# Estimates from a network trained on simulations for materials that may not exist (not first-principles results)

We ran ML-r²SCAN on the NaAlGe2C3(101) surface (P4_2/mmc) and found that its ionization energy is 3.48 eV.
When amorphous Ga–Ge–Sb–Se (4 at.% Ga, 21 at.% Ge, 24 at.% Sb and 51 at.% Se) is calculated with ML-r2SCAN+D3 (remark: a learned potential made the glass), the formation energy per atom is -0.16 eV/atom.
When a neutral missing Ta atom (v_{Ta}) in GeTa8 (I4_1/amd) (tantalum chemical potential at its upper limit) is calculated with ML-r²SCAN, the E_f is 2.29 eV.
When a neutral missing O atom (v_{O}) in PbCd(BO3)2 (R-3) (oxygen chemical potential at its upper limit) is calculated with ML-r²SCAN, the E_f is 2.96 eV.
We ran ML-HSE06 on Nb on Hf's site in BaHfN2 (P4/nmm) (remark: further charges may be stable) and found that its charge-state transition level (0/+1) referenced to the VBM is 2.15 eV.
We ran ML-PBEsol with spin–orbit coupling on PrCuSb2 (P4/nmm) and found that its room-temperature resistivity is 24.6 micro-ohm cm.
We ran ML-r²SCAN on Mn4Sb3S5 (R3) and found that its room-temperature resistivity is 107 micro-ohm cm.
We ran ML-r²SCAN on the EuIrZn2(041) surface (Cmcm) and found that its r2SCAN-calculated hydrogen adsorption energy ΔE_H is -0.53 eV.
We ran ML-r²SCAN on a-SiO2/(Ho,V)O_x/a-HfO2 (Ho:V = 50:50 in the interlayer) (remark: a learned potential made the glass; this method failed a lab check; the HfO2 is largely crystalline) and found that its ΔV_T is -0.197 V.
When the W/diamond(001) interface is calculated with ML-r²SCAN, the interface energy is 4.42 J/m^2.
When La2YFeSn (P4/mmm) is calculated with ML-r²SCAN, the plasma frequency ω_p is 3.49 eV.
When a β-Al1.5In0.25Ga0.25O3/β-AlGaO3 heterostructure (substrate: β-Ga2Te3(010)) is calculated with an ML model of a dielectric-dependent hybrid with spin–orbit coupling (remark: this method failed a lab check), the conduction band discontinuity ΔE_c (positive if higher in β-AlGaO3) is 0.00 eV.